Compound & Symmetry & Case & Functional & Result \\
\hline
ZnAlMoO4 & P-4m2 & at 300 K & ML-DFT-r2SCAN & isotopically pure lattice thermal conductivity 30.4 W m⁻¹ K⁻¹ \\
tetragonal K$_{2}$GaAlS$_{4}$ & I$\bar{4}$, tetragonal & temperature: 300 K & ML-DFT-r2SCAN & isotopically pure lattice thermal conductivity 1.07 W m⁻¹ K⁻¹ \\
tetragonal Sc$_{6}$In$_{6}$WN$_{14}$ & I$\bar{4}$m2, tetragonal & - & ML-DFT-r2SCAN & average lattice thermal conductivity κ$_{L}$ at 300 K without isotope scattering (Boltzmann transport equation, r2SCAN) 19.7 W m⁻¹ K⁻¹ \\
monoclinic Cs$_{2}$Li$_{2}$GeO$_{4}$ & C2/m, monoclinic & temperature: 300 & ML-DFT-r2SCAN & average lattice thermal conductivity κ$_{L}$ at 300 K without isotope scattering (Boltzmann transport equation, r2SCAN) 1.24 W m⁻¹ K⁻¹ \\
monoclinic MnZnGeIrO$_{6}$ & C2/m, monoclinic & temperature: 300 K & ML-r²SCAN+U & isotopically pure lattice thermal conductivity 5.9 W m⁻¹ K⁻¹ \\
trigonal Ba$_{6}$HfTi$_{5}$O$_{18}$ & P3m1, trigonal & temperature: 300 K & ML-DFT-r2SCAN & isotopically pure lattice thermal conductivity 3.13 W m⁻¹ K⁻¹ \\
triclinic Si$_{2}$Ag$_{4}$Te$_{4}$Se$_{3}$ & P1, triclinic & temperature: 300 K & ML-r²SCAN+rVV10 & isotopically pure lattice thermal conductivity 0.34 W m⁻¹ K⁻¹ \\
rhombohedral NaGaO$_{2}$ (sodium gallate) & R$\bar{3}$m, rhombohedral & temperature: 300 & ML-DFT-r2SCAN & average lattice thermal conductivity κ$_{L}$ at 300 K without isotope scattering (Boltzmann transport equation, r2SCAN) 12.7 W m⁻¹ K⁻¹ \\